Source of all values: a machine-learned model estimating the named method's output, not calculations or measurements. Some random noise has been added.

The predicted binding energy (energy released when two neutral defects form a neutral pair) for an extra Ag atom between lattice sites and an interstitial Zr atom side by side in germanium, using estimated HSE06, is 0.80 eV.
The estimated HSE06 number for the neutral-pair binding energy (positive when the pair is more stable than its separate neutral parts) of one Hf atom in place of a host Te atom and the Y-on-Te substitution in adjacent positions in the monolayer MoTe2 lattice is 0.8 eV.
According to estimated r2SCAN+rVV10, the relaxed work of separation (cost per unit area of detaching the film, with the impurity on the more favourable face) for an overlayer of CoAl(110) on rhombohedral MoB2-type MoB2(01-12) with 3.1e14 atoms/cm² of C at the buried interface (remark: this method has passed no lab check, and failed one on pairs that react) equals 3.73 J/m2.
The interstitial detachment energy (cost of moving the added interstitial far from the cluster, all species neutral) that estimated HSE06 assigns to the dopant-decorated vacancy SbV in Ge with interstitial Ag attached is 3.2 eV.
Here the dopant segregation energy (positive if the dopant prefers the semiconductor interior to every interface site) for WC on Ge(111) with one Bi atom in place of a host Ge atom at the interface (remark: an idealized interface) is given by estimated r2SCAN as -0.7 eV.
Density functional theory with estimated HSE06 puts the defect-defect binding energy for a complex of the Au_Sc substitutional defect and N at an interstitial site at nearest-neighbour separation in bixbyite Sc2O3 (remark: all defects neutral) at 1.35 eV.
Based on estimated r2SCAN+rVV10, the relaxed separation work for TiSi-ended Ti5Si3(0001) (Mn5Si3 structure) coated with Al(111), with 12.5 atoms of B per square nanometre at the boundary (remark: this method has passed no lab check, and failed one on pairs that react) is estimated at 2.30 J/m².
Density functional theory with estimated HSE06 puts the incremental interstitial binding energy for the Mn_i defect trapped by a complex of one vacancy and one Al on adjoining lattice sites in silicon (remark: all defects neutral) at 2.4 eV.
Estimated HSE06 | the Mg_Si substitutional defect next to Na substituting for Ge in SiGe, ordered as zinc blende (the real alloy is random) | neutral-state binding energy | 2.16 eV
The estimated HSE06 functional places the neutral binding energy (referenced to the two isolated neutral defects, positive if pairing is favoured) for an extra Zr atom between lattice sites immediately neighbouring a single Zn interstitial in diamond at about 5.19 eV.
In estimated r2SCAN, the film-substrate work of separation (including relaxation, with the impurity remaining on the surface where it is more stable) associated with an interface holding H at a dose of 1.0e15 cm^-2 between W(110) and Fe2P-type Pd2Si(11-21) (remark: not checked against measurements) is 1.8 J/m2.
Question: For the N-on-Si substitution at an interface site in the Ga/Si(001) stack (remark: an idealized interface), what is the solute segregation energy (energy with the dopant at its preferred interface site less that with it in the semiconductor) in estimated r2SCAN? Answer: -2.3 eV.
For the neutral-pair binding energy (positive when the pair is more stable than its separate neutral parts) of the nearest-neighbour configuration of the Be_B substitutional defect and the Hf interstitial in zinc-blende BAs, estimated HSE06 yields about 2.1 eV.
Within the estimated HSE06 approximation, the binding energy (drop in energy from two distant neutral defects to one neutral pair) for the P-on-Se substitution next to As substituting for Se in ZnSe takes the value about 1.1 eV.
Using estimated HSE06, we find that the binding energy (neutral pair relative to its separate neutral parts, positive if bound) for the 1NN complex of substitutional As on the O site with C substituting for O in zircon, ZrSiO4 is 1.8 eV.
The entry for the nearest-neighbour configuration of a single Hf atom replacing Si and substitutional As on the Si site in silicon records the estimated HSE06 binding energy (cost of moving the two defects far apart, all species neutral) as 0.73 eV.
Within estimated r2SCAN, the bulk-to-interface segregation energy for Be on the Si sublattice at the interface of Si(001) with an overlayer of amorphous Hf2La2O7 (remark: an idealized interface; a learned potential made the glass) comes to -1.1 eV.
